Be3Zn7PH7N2O13 (P-1) | ML-DFT (r2SCAN) | electronic part of the relative permittivity at the r²SCAN level: 2.86
RaGeS3 (Pnma) | ML-hybrid DFT (HSE06) | ε_inf: 4.62
γ-trilithium vanadate | ML-DFT (r2SCAN) | ε_inf: 3.00
MgBeAl3AgO7 (P3m1) | ML-hybrid DFT (HSE06) | ε_inf: 3.41